Values estimated by a neural network for possibly hypothetical materials:

* Y2Rh3Sb (space group P63/mmc): ML-r2SCAN sunlight absorbed by an opaque piece 42.1 %